Approximate values from a learned model for known or invented materials (not calculations)

ML-r2SCAN0, of the electrons alone, at long wavelengths predicts that CdGe2O7Pb2 [P-42_1m, No. 113] has a refr. index of 1.91.
ML-r2SCAN gives AsFe9MoNi13Sb12 [Pmmm, No. 47] an electronic density of states at the Fermi level N(E_F) of 0.516 per eV per atom.
ML-r2SCAN predicts that O6Sr2TiZr [Fm-3m, No. 225] has a longitudinal sound velocity of 7.80 km s⁻¹.
ML-r2SCAN gives Al2BiO12P3 [C2, No. 5] a maximum longitudinal piezoelectric voltage coefficient g_33* of 134 mV m/N.
ML-r2SCAN predicts that Au4P2Sr3 [R32, No. 155] has an interband ε_2 at 0.5 eV of 8.3.
ML-r2SCAN and HSE06 gives Ti2GeO6 [Pbcn] a Δn of 0.135.
ML-r2SCAN+rVV10 gives Au(001) on Sr2TiO4(001) (K2NiF4 structure) an interfacial separation of 2.60 Å.
ML-r2SCAN+rVV10 shifted to the HSE06 gap gives ZrSeO [P-3] a linear absorption coefficient (direct transitions, 589 nm) of 0.0 per μm.